# Properties predicted by machine learning for materials that may not exist

Calculations on Ba8InNiRh2 (P-4m2) with ML-r2SCAN+rVV10 yield a bulk modulus of 17.0 GPa.
With ML-r2SCAN+rVV10 with HSE06 band edges, we obtain for a missing As atom in Na2BiAsSe4 (P2/m) (remark: further charges may be stable) a transition level above valence band (0/-1) of 0.22 eV.
With ML-r2SCAN with hybrid band edges, we obtain for amorphous Sc0.6Al0.4O1.5 on Ga2AsP (remark: a learned potential made the glass; this method failed a lab check) an electron barrier of 1.83 eV.
Calculations on ZnCO3 (P321) with ML-r2SCAN (remark: without LO-TO splitting) yield a top optical phonon of 1461 cm⁻¹.
Calculations on the nickel(111)–vanadium monoboride (111) interface with ML-r2SCAN+rVV10 (remark: this method failed a lab check) yield a work of separation of 4.89 J/m².
With ML-r2SCAN, we obtain for glassy In–Hf–Ga–Si–O (15.4 at.% In, 11.8 at.% Hf, 5.1 at.% Ga, 4.4 at.% Si and 63.2 at.% O) (remark: a learned potential made the glass) a static dielectric constant of 14.7.
With ML-r2SCAN+U, we obtain for CoPuO4 (Cmmm) a shear modulus of 62 GPa.
Calculations on an O-for-P substitution in MgCuP (Pnma) (in the growth regime where the defect forms most readily) with ML-r2SCAN with HSE06 band edges (remark: further charges may be stable) yield a formation energy with Fermi level in mid gap of 3.08 eV.